Estimates from a network trained on simulations

Formula & Symmetry & Method & Elastic constant (C13) [GPa] \\
\hline
La2ScMg3Ir2Rh & Amm2 & ML-DFT-r2SCAN & 70 \\
CaTa$_{2}$O(PO$_{4}$)$_{2}$ & Cmm2, orthorhombic & ML-r2SCAN+U & 73 \\
gold selenide (Au$_{5}$Se$_{4}$) & Cmcm, orthorhombic & ML-DFT-r2SCAN & 57 \\
cesium magnesium fluoride (Cs$_{2}$MgF$_{4}$) & I4/mmm, tetragonal & ML-DFT-r2SCAN & 23 \\
europium beryllium lead sulfide (EuBe$_{2}$PbS$_{4}$) & F-43m, cubic & ML-DFT-r2SCAN & 42 \\
GaRhSn$_{2}$ intermetallic & Cmcm, orthorhombic & ML-DFT-r2SCAN & 76 \\
Zr$_{2}$CS & R3m, rhombohedral & ML-DFT-r2SCAN & 99 \\
lithium lutetium fluoride (LiLuF$_{4}$) & P2$_{1}$/c, monoclinic & ML-DFT-r2SCAN & 56 \\